β-Ga2O3(100) with a LaNi3 overlayer was studied in ML-r2SCAN, where its interface energy equals -2.54 J/m².
HfTiRh2Cu2Au2 in I4_1/a, #88 was studied in ML-r2SCAN, where its shear modulus equals 59 GPa.
Within ML-PBEsol, NbNi4P2 in P4_2/mnm, #136 is found to have a bulk modulus of 239 GPa.
the Co(10-10)–ML PtS2 interface was studied in ML-r2SCAN+rVV10, where its unrelaxed work of separation equals 2.06 J/m².
Within ML-r2SCAN+rVV10 with HSE06 band edges, the CoAl(110)/Nb2O5(111) (B-type pentoxide structure) interface is found to have an electron barrier of 0.44 eV.
Within ML-HSE06, an O(i) center in YRuO4 in Pc, #7 (remark: further charges may be stable) is found to have a transition level above valence band (+1/0) of 0.80 eV.
SrBiO2(NO3) in Cm, #8 was studied in ML-HSE06, where its electronic permittivity equals 3.23.
Within ML-r2SCAN, a neutral V(Si) center in HfTi5SiAsC4 in P6_3/mmc, #194 (Si-rich growth conditions) is found to have a defect formation energy of 1.24 eV.